Surrogate-model predictions

Formula; Method; Remark; Work of separation [J/m²]
Fm-3m Cs2SnCl6(111) on a R-3m RbNdS2(0001) substrate; ML-r2SCAN+rVV10; -; 0.28
Fm-3m ZrC(100) on Cmcm ScSi(111); ML-r2SCAN+rVV10; -; 2.11
Pm-3m LiTl(100) on 4H SiC(10-10); ML-r2SCAN+rVV10; this method failed a lab check: work of separation; 2.22
I41md NbP(103) on P63/mmc Ti2AlN(10-10); ML-r2SCAN+rVV10; -; 2.09